Surrogate-model predictions

Task: estimate the estimated r2SCAN+rVV10 result for monoclinic TaS₃ (10-1) with an orthorhombic Nb₃B₄ (001) overlayer.
Answer: work of separation (WoS) 2.61 J/m2

Task: estimate the estimated r2SCAN+rVV10 result for hexagonal CuS (0001) with a B2 TiTc (110) overlayer.
Answer: work of separation (WoS) 4.02 J/m2

Task: estimate the estimated r2SCAN+rVV10 result for C2/m TaSb2(001) on P-4m2 InGaSb2(100) [zincblende (110)] (remark: this method failed a lab check: work of separation).
Answer: work of separation (WoS) 1.5 J/m2

Q: What does estimated r2SCAN+rVV10 give for P63/mmc Mg(10-11) on Cmcm HfSi2(001)?
A: The work of separation (WoS) is 2.09 J/m2.

Task: estimate the estimated r2SCAN+rVV10 result for Fm-3m Co(100) on Pm-3m HfRu(110).
Answer: work of separation (WoS) 4.25 J/m2

Task: estimate the estimated r2SCAN+rVV10 result for C15 HfMo₂ (100) with a cubic TiW (111) [bcc (111)] overlayer.
Answer: work of separation (WoS) 5.34 J/m2

Q: What does estimated r2SCAN+rVV10 give for Pnma BiCuS2(001) on Pnnm FeSe2(101)?
A: The work of separation (WoS) is 0.47 J/m2.

Q: What does estimated r2SCAN+rVV10 give for Pd₂Si (11−21) with a Rh (111) overlayer (remark: this method has passed no lab check, and failed one on pairs that react)?
A: The interfacial cleavage energy is 4.14 J/m2.

Q: What does estimated r2SCAN+rVV10 give for tetragonal CuAlS₂ (101) with a cubic LiCl (100) overlayer?
A: The work of separation (WoS) is 0.23 J/m2.

Task: estimate the estimated r2SCAN+rVV10 result for C2/m Ta2Te3(20-1) on P21/m ZrS3(001) (remark: this method failed a lab check: work of separation).
Answer: work of separation (WoS) 0.24 J/m2

Q: What does estimated r2SCAN+rVV10 give for rock-salt HoS (100) with a cubic ScSb (100) overlayer?
A: The work of separation (WoS) is 0.93 J/m2.

Q: What does estimated r2SCAN+rVV10 give for rhombohedral BiFeO₃ (11-20) with a C15 NdPt₂ (110) overlayer (remark: this method failed a lab check: work of separation)?
A: The work of separation (WoS) is 3.09 J/m2.

Q: What does estimated r2SCAN+rVV10 give for rhombohedral La₂GeI₂ (0001) with a tetragonal Ag₂BaGeS₄ (100) overlayer?
A: The work of separation (WoS) is 0.21 J/m2.

Q: What does estimated r2SCAN+rVV10 give for fcc Cu (111) with an AuCu3-type TmIn₃ (100) overlayer?
A: The work of separation (WoS) is 2.48 J/m2.

Q: What does estimated r2SCAN+rVV10 give for P-3m1 CaCd2P2(10-11) on Fd-3m C(111)?
A: The work of separation (WoS) is 2.09 J/m2.

Q: What does estimated r2SCAN+rVV10 give for Cmc21 Rb2S3(010) on Pna21 MgGeN2(010)?
A: The work of separation (WoS) is 1.04 J/m2.

Q: What does estimated r2SCAN+rVV10 give for Pm-3m Ca3SnO(110) on C2/c SrGa4O7(001)?
A: The work of separation (WoS) is 2.15 J/m2.

Task: estimate the estimated r2SCAN+rVV10 result for proustite Ag₃AsS₃ (11-20) with a cubic KCl (110) overlayer.
Answer: work of separation (WoS) 0.46 J/m2

Q: What does estimated r2SCAN+rVV10 give for orthorhombic Ru₅Si₃ (010) with a C15 YNi₂ (100) overlayer?
A: The work of separation (WoS) is 3.82 J/m2.

Q: What does estimated r2SCAN+rVV10 give for Fm-3m LuS(100) on Fm-3m Na2Te(111) (remark: this method failed a lab check: work of separation)?
A: The work of separation (WoS) is 0.28 J/m2.

Q: What does estimated r2SCAN+rVV10 give for fcc Cu (110) with a cubic YbHg (111) overlayer?
A: The work of separation (WoS) is 2.38 J/m2.

Task: estimate the estimated r2SCAN+rVV10 result for cubic Rb₂PtCl₆ (111) with a fcc Ag (100) overlayer (remark: this method failed a lab check: work of separation).
Answer: work of separation (WoS) 0.63 J/m2

Task: estimate the estimated r2SCAN+rVV10 result for hexagonal BaAgP (10-12) with a CrB-type TaB (001) overlayer (remark: this method failed a lab check: work of separation).
Answer: work of separation (WoS) 2.22 J/m2

Q: What does estimated r2SCAN+rVV10 give for tetragonal SrS₂ (100) with a hexagonal Cr₂AlC (0001) overlayer (remark: this method failed a lab check: work of separation)?
A: The work of separation (WoS) is 3.4 J/m2.